Estimates, from a fitted model

For each compound: ML-estimated Young's modulus [GPa]; ML-estimated Debye temperature θ_D [K]; ML-estimated thermal conductivity [W/(cm K)]; ML-estimated volume per atom [Å^3]
Eu₂AlCo₂ is 68, 223, 0.062, 21.3
YGa3 (Pm-3m) is 94, 273, 0.466, 19.20
Fe0.99Ni0.01 is 203, 463, 0.79, 11.79
Ti₀.₄₆Hf₀.₅₄B₂ is 562, 860, 1.01, 9.25
Ti₀.₄₃W₀.₅₇C is 518, 656, 0.316, 10.20
Nb₉.₇₅Co₃.₂₅ is 234, 399, 0.227, 16.14
Hf0.2Ti0.8 is 116, 304, 0.168, 18.56
Ce₂CoSi₂ is 109, 284, 0.0247, 21.0
InCu is 91, 253, 0.78, 17.74
Ga(NiB)2 is 235, 498, 0.346, 9.47
Hf₀.₄V₀.₆B₂ is 553, 845, 0.62, 8.59
Hf4YCN4 is 403, 490, 0.343, 12.39
Tb3.91Yb1.09Ge4 is 105, 257, 0.0283, 23.5
RbAlSe2O6 (C2/m) is 64, 330, 0.0182, 14.96
Mg₁₆V₃SnN₁₇ is 177, 619, 0.0484, 11.98
CrNi is 275, 523, 0.493, 11.46
Ti₃Si₀.₁₇Ge₀.₈₃C₂ is 318, 729, 0.346, 12.21
SmMgSi₂ is 134, 440, 0.193, 20.1
CuSnO₃ (copper stannate) is 134, 393, 0.072, 11.75
SrCo₀.₃Ni₁.₇As₂ is 84, 249, 0.138, 18.41
Co21.45Ta1.55O6 is 194, 398, 0.112, 10.91
Na₃TaNb₆O₁₉ is 153, 453, 0.0188, 11.83
Mn₂Se₇ is 56, 216, 0.0183, 23.7
Nb0.49Mn2.51 is 200, 420, 0.100, 13.30